Rough figures, taken from calculations and perturbed at random.

Note that the approximate hybrid DFT (HSE06) energy to transfer the dopant from the AlAs interior to the interface for Cu_i at the AlAs/GaAs(001) heterointerface (1.56×10¹⁴ per cm²) is -0.05 eV.
In this work, the energy of segregation from the germanium interior to the interface for In in place of Ge or Si at the interface of Ge on Si(110) (1.59×10¹⁴ per cm²) at the approximate hybrid DFT (HSE06) level is 0.05 eV.
Turning to Zn in place of Ge at the interface of GaAs on Ge(001) (1.55×10¹⁴ per cm²), the approximate hybrid DFT (HSE06) energy of segregation from the germanium interior to the interface amounts to about -0.78 eV.
The approximate DFT (r2SCAN) prediction for the energy of segregation from the germanium interior to the interface of Tl in place of Ge at the interface of GaAs on Ge(110) (1.46×10¹⁴ per cm²) is -0.12 eV.
The predicted energy to transfer the dopant from the GaAs interior to the interface for Cd in place of Al or Ga at the interface of Al0.25Ga0.75As on GaAs(001) (0.78×10¹⁴ per cm²), using approximate DFT (r2SCAN), is about 0.0 eV.
If approximate DFT (r2SCAN) is used for Mg replacing Ge or Si at the interface between Si0.5Ge0.5 and the Si(001) substrate (0.84×10¹⁴ per cm²) (remark: the alloy is an ordered stand-in), the resulting energy to transfer the dopant from the Si0.5Ge0.5 interior to the interface is about 0.1 eV.
With exchange and correlation described by approximate hybrid DFT (HSE06), the energy to transfer the dopant from the In0.5Al0.5As interior to the interface for Mg in place of Al, Ga or In at the interface of In0.5Al0.5As on In0.5Ga0.5As(001) (1.44×10¹⁴ per cm²) is about -0.13 eV.
We consider Mg incorporated on Al or Ga sites at the Al0.5Ga0.5As/GaAs(001) heterojunction interface (1.56×10¹⁴ per cm²), for which the approximate hybrid DFT (HSE06) energy to transfer the dopant from the GaAs interior to the interface is 0.01 eV.
The approximate DFT (r2SCAN) functional places the energy to transfer the dopant from the Si0.75Ge0.25 interior to the interface for B in place of Ge or Si at the interface of Si0.75Ge0.25 on Si(001) (0.84×10¹⁴ per cm²) (remark: the alloy is an ordered stand-in) at about 0.0 eV.
This section concerns B incorporated on Ga or In sites at the In0.25Ga0.75N/GaN(0001) heterojunction interface (2.85×10¹⁴ per cm²), whose energy to transfer the dopant from the GaN interior to the interface in approximate hybrid DFT (HSE06) is -0.7 eV.
Turning to Ge in place of Al, Ga or In at the interface of In0.5Al0.5P on In0.5Ga0.5P(001) (1.55×10¹⁴ per cm²), the approximate hybrid DFT (HSE06) energy to transfer the dopant from the In0.5Al0.5P interior to the interface amounts to 0.1 eV.
The approximate hybrid DFT (HSE06) energy to transfer the dopant from the Si0.5Ge0.5 interior to the interface for Tl replacing Ge or Si at the interface between Si0.5Ge0.5 and the Si(110) substrate (1.19×10¹⁴ per cm²) (remark: the alloy is an ordered stand-in) is 0.10 eV.
Entry for O incorporated on As or P sites at the In0.5Al0.5As/InP(001) heterojunction interface (1.43×10¹⁴ per cm²): approximate DFT (r2SCAN) energy to transfer the dopant from the InP interior to the interface = -0.29 eV.
If you need the energy of segregation from the silicon interior to the interface for Se replacing Ge or Si at the interface between Si0.5Ge0.5 and the Si(111) substrate (1.95×10¹⁴ per cm²) (remark: the alloy is an ordered stand-in), approximate DFT (r2SCAN) gives 0.03 eV.
Within approximate DFT (r2SCAN), the energy to transfer the dopant from the GaAs interior to the interface for interstitial H at the GaAs/Ge(001) interface (1.55×10¹⁴ per cm²) (remark: another sort of site lies lower) comes to -0.39 eV.
Here the energy to transfer the dopant from the Al0.25Ga0.75As interior to the interface for Be incorporated on Al or Ga sites at the Al0.25Ga0.75As/GaAs(001) heterojunction interface (1.56×10¹⁴ per cm²) is given by approximate DFT (r2SCAN) as about -0.09 eV.
System: Bi incorporated on As or P sites at the In0.5Al0.5As/InP(001) heterojunction interface (1.43×10¹⁴ per cm²); functional: approximate hybrid DFT (HSE06); energy to transfer the dopant from the InP interior to the interface: about 0.08 eV.
